Calculated results with some random noise added

With approximate HSE06 hybrid DFT, we obtain for the (N_{O}–V_{Al}) defect complex in theta-Al2O3 (space group C2/m) (remark: N_O–v_Al(-3) may not be converged; N_O–v_Al(-4) may not be converged; N_O–v_Al can rearrange into a lower defect) a (3-/4-) CTL below the CBM of 2.43 eV.